Estimates, from a fitted model

Columns: ML-estimated lattice parameter [nm]; ML-estimated formation enthalpy [eV/atom]
Sr₃MgV₂O₉ [P-3m1] 0.5271, -3.06
MnZn₁₂ [I4/mmm] 0.799, -0.06
Ta₁.₂₄Nb₃.₇₆Si₃ [I4/mcm] 0.697, -0.67
SnAsRu₃ [Pm-3m] 0.4354, -0.13
InCoPd₆ [P4/mmm] 0.3811, -0.26
Ni2Mo3O [P4132] 0.704, -0.47
Na₄PbSe₃ [P4/ncc] 0.723, -1.00
H15As3P2C6O [P-3] 1.017, -0.03
GdSeF [P4/nmm] 0.4021, -3.11
Hf5FeSb2 [I4/mcm] 0.863, -0.56
CErNi2Si2 [I4/mmm] 0.3811, -0.60
SbH8IN4 [P4/nbm] 0.937, -0.11
DyRu₂S₄Br [P4/mmm] 0.5729, -1.06
CsTe₃Br₃Cl₄ [P31c] 0.985, -0.80
Sr2Cu0.8Ca0.2O2Zn1.5Se2 [I4/mmm] 0.4118, -1.94
TlW₃Cl₉ [P-3] 0.966, -0.97
Lu₃Mn₃Al₂Si [P-62m] 0.726, -0.49
CaZnTi3NiO9 [R-3] 0.5550, -2.87
Ca₀.₁₅V₀.₈₅C₀.₈₈ [Fm-3m] 0.6279, -0.50
VTe₄ [P4/mcc] 0.634, -0.23
LiGaCo2S4 [I-42m] 0.5144, -0.84
Fe3PdBr [Pm-3m] 0.4125, -0.21
Cs4BaTe3 [P4/ncc] 0.755, -1.42
Ge3Mo3N [Fd-3m] 0.899, -0.26
PdCoSiIr [F-43m] 0.5974, -0.43
CuAl₂S₄ [Fd-3m] 0.947, -1.10
CrPdCoGe [F-43m] 0.5948, -0.25
BaAlCl₅ [I4] 0.953, -2.37
LaGa₀.₃Si₁.₇ [I4₁/amd] 0.5539, -0.70
ScMn2Si2 [I4/mmm] 0.3757, -0.58
ErTi₆Sn₆ [P6/mmm] 0.6224, -0.51
Sr₅Tm₈Zn₄S₂₁ [I4/m] 0.911, -2.09